Estimates, from a fitted model

Typical ML-estimated volume per atom of H6AuC3S0.9IN2O0.1: 13.8 Å³

-- ML-estimated static dielectric constant of NaCu2S5 (Pmmn, orthorhombic) is 18.9

Assume the ML-estimated elastic stiffness constant C44 of Rh2.04Mn0.8Sb1.2 is 56 GPa.

The ML-estimated mean atomic volume of divanadium nitride (Pbcn, orthorhombic) has a value of 10.77 Å³.

What's the ML-estimated formation enthalpy of IBr3? It's 0.00 eV/atom.

Recall that the ML-estimated optical dielectric constant of AgP3K2O9 (P-1, triclinic) is 2.05.

Hint: Pd2.9Pt0.1Pb has an ML-estimated Vickers hardness of 2.35 GPa.

Recall: the ML-estimated band gap energy of BaSe0.25Te0.75 is 3.61 eV.